Values estimated by a neural network for materials that may not exist:

[ML-r2SCAN+rVV10] NaLiO16 (space group P2/m): resistivity scaling figure of merit ρλ for the best axis = 74 ×10⁻¹⁶ Ω m²
[ML-r2SCAN] Sr2LuMg5 (space group I4/mmm): resistivity scaling figure of merit ρλ for the best axis = 15.6 ×10⁻¹⁶ Ω m²
[ML-r2SCAN] Cu5Ni4Pt (space group P4/mmm): resistivity scaling figure of merit ρλ for the best axis = 7.2 ×10⁻¹⁶ Ω m²
[ML-r2SCAN] ZrIr5P (space group P4/mmm): resistivity scaling figure of merit ρλ for the best axis = 11.1 ×10⁻¹⁶ Ω m²
[ML-r2SCAN] RuIrZn (space group I4mm): resistivity scaling figure of merit ρλ for the best axis = 7.6 ×10⁻¹⁶ Ω m²
[ML-r2SCAN] Ba4Mg3Sc9Pd12Rh6 (space group I-4m2): resistivity scaling figure of merit ρλ for the best axis = 21.3 ×10⁻¹⁶ Ω m²
[ML-r2SCAN] Ca20TiGa7N16 (space group Pca21): resistivity scaling figure of merit ρλ for the best axis = 43.6 ×10⁻¹⁶ Ω m²
[ML-r2SCAN] Ta2RuMg6 (space group I4/mmm): resistivity scaling figure of merit ρλ for the best axis = 13.6 ×10⁻¹⁶ Ω m²
[ML-r2SCAN] MgRh2Bi2 (space group Pmmn): resistivity scaling figure of merit ρλ for the best axis = 13.4 ×10⁻¹⁶ Ω m²
[ML-r2SCAN] La3BeIr2 (space group P4/mmm): resistivity scaling figure of merit ρλ for the best axis = 15.6 ×10⁻¹⁶ Ω m²
[ML-r2SCAN] Sr2Rh3Ge (space group Pmm2): resistivity scaling figure of merit ρλ for the best axis = 14.7 ×10⁻¹⁶ Ω m²
[ML-r2SCAN] CoNb2Se4 (space group C2/m): resistivity scaling figure of merit ρλ for the best axis = 35.2 ×10⁻¹⁶ Ω m²
[ML-r2SCAN] Zn14CuP (space group P-6m2): resistivity scaling figure of merit ρλ for the best axis = 11.5 ×10⁻¹⁶ Ω m²
[ML-r2SCAN] Sc2FePtSi4 (space group Amm2): resistivity scaling figure of merit ρλ for the best axis = 16.7 ×10⁻¹⁶ Ω m²
[ML-r2SCAN] CaAu6Ge6 (space group Immm): resistivity scaling figure of merit ρλ for the best axis = 15.5 ×10⁻¹⁶ Ω m²
[ML-r2SCAN] Mg2Co2P (space group P4/mbm): resistivity scaling figure of merit ρλ for the best axis = 23.9 ×10⁻¹⁶ Ω m²
[ML-r2SCAN+rVV10] NdTeSe (space group Immm): resistivity scaling figure of merit ρλ for the best axis = 15.7 ×10⁻¹⁶ Ω m²
[ML-r2SCAN] Ca3La2Pb3 (space group P63/mcm): resistivity scaling figure of merit ρλ for the best axis = 145 ×10⁻¹⁶ Ω m²
[ML-r2SCAN] V2SrIr (space group P-3m1): resistivity scaling figure of merit ρλ for the best axis = 14.9 ×10⁻¹⁶ Ω m²
[ML-r2SCAN] La8InGa3Fe13Sn2 (space group C2/m): resistivity scaling figure of merit ρλ for the best axis = 29.7 ×10⁻¹⁶ Ω m²
[ML-r2SCAN] Sc2Ru3Ag (space group P63/mmc): resistivity scaling figure of merit ρλ for the best axis = 10.2 ×10⁻¹⁶ Ω m²
[ML-r2SCAN] ordered Hf7.5Ti2.5Ga3Cu2Ge (space group I4/mmm): resistivity scaling figure of merit ρλ for the best axis = 19.0 ×10⁻¹⁶ Ω m²
[ML-r2SCAN] Ca2MgPd4Ru3 (space group P-3m1): resistivity scaling figure of merit ρλ for the best axis = 12.4 ×10⁻¹⁶ Ω m²
[ML-r2SCAN] SrCu3O3 (space group Pmmn): resistivity scaling figure of merit ρλ for the best axis = 21.2 ×10⁻¹⁶ Ω m²